These calculated values have been blurred a little, so none is exact

Within approximate r2SCAN, sulfur migration by the vacancy mechanism in BeO (P63mc) (wurtzite, on O's site, paired with a vacancy of O, charge 0) (remark: At the highest saddle the closed shell isn't the lowest electronic state) is found to have an activation energy for migration (within the (0 0 1) plane) of 4.6 eV.